Estimated by a model fitted to DFT

Crystal	Method	Work of separation (WoS) [J m-2]
rhombohedral CuInO2(11-20)/cubic CsCl(100)	estimated r2SCAN+rVV10	0.57
P63/mmc Re(10-10) on Fm-3m TbTe(100)	estimated r2SCAN+rVV10	2.44
zinc-blende AlSb(110)/chalcopyrite AgGaTe2(101)	estimated r2SCAN+rVV10	0.73
palmierite-type Ba3P2O8(0001)/tetragonal ScPO4(110)	estimated r2SCAN+rVV10	0.62